1. rhombohedral Sn2Mn3CuTe8 [R3m]: ML-r²SCAN formation energy with spin-orbit coupling -0.32 eV/atom
2. tetragonal Hg19Na2Rb3 [P4/nmm]: ML-r²SCAN reflectance (dip in reflectance) 41.9 %
3. Ta2Nb5Cr [I4/mmm]: ML-r²SCAN resistivity times mean free path along worst axis 9.6 ×10⁻¹⁶ Ω m²
4. rhombohedral Na2SnO6H6 [R-3]: ML-HSE06 reflectance below the gap 0.0512